Machine-learning estimates, not calculations

β-MoTe2(001)/tetragonal Ni2B(211); estimated r2SCAN+rVV10; W_sep 1.35 J/m²
Fm-3m Rh(110) on P21/c MoO2(10-1); estimated r2SCAN+rVV10; W_sep 2.5 J/m²
monoclinic Nb2Se3(10-1)/zinc-blende ZnTe(110); estimated r2SCAN+rVV10 (remark: this method failed a lab check: work of separation); W_sep 0.25 J/m²
L12 NbRh3(111)/rhombohedral In6WO12(0001); estimated r2SCAN+rVV10 (remark: this method failed a lab check: work of separation); W_sep 1.93 J/m²
cubic LaMg2(100)/hexagonal Ta3AlC2(0001); estimated r2SCAN+rVV10; W_sep 2.76 J/m²
hexagonal SrPd5(10-10)/monoclinic Y2Si2O7(010); estimated r2SCAN+rVV10 (remark: this method failed a lab check: work of separation); W_sep 1.19 J/m²
Rh(001) on Al-terminated 211 MAX-structured Ti2AlN(0001); estimated r2SCAN+rVV10 (remark: this method has passed no lab check, and failed one on pairs that react); W_sep 5.55 J/m²
monoclinic In2Ge2O7(010)/cubic SrCl2(111); estimated r2SCAN+rVV10; W_sep 0.82 J/m²
monoclinic TaAs2(10-1)/orthorhombic PdGe(101); estimated r2SCAN+rVV10; W_sep 2.17 J/m²
fcc Pt(100)/HfO2(001) [Pbca]; estimated r2SCAN+rVV10 (remark: this method failed a lab check: work of separation); W_sep 1.57 J/m²
trigonal Ge2As2Te5(0001)/rhombohedral RbTmO2(0001); estimated r2SCAN+rVV10; W_sep 0.32 J/m²
tetragonal ZrSiS(001)/hcp Os(0001); estimated r2SCAN+rVV10; W_sep 2 J/m²